* BaSi4O9 (space group P-6c2), P on Si's site: ML-HSE06 hybrid DFT (remark: further charges may be stable) charge-state transition level (0/1-) referenced to the VBM 5.03 eV
* KSmSe2 (space group R-3m, rhombohedral): ML-r²SCAN+rVV10 conduction-band effective mass 0.52 mₑ
* GaN with an a-Ge0.7Hf0.3O1.71N0.19 overlayer: ML-r²SCAN with hybrid band edges (remark: a learned potential made the glass; this method failed a lab check) electron tunneling barrier 1.24 eV
* In0.625Al0.25Ga0.125As/InAlAs (6.25% In), pseudomorphic on In0.5625Ga0.4375As(110): ML-HSE06+SOC (remark: this method failed a lab check) valence-band edge of In0.625Al0.25Ga0.125As above that of In0.0625Al0.9375As 0.27 eV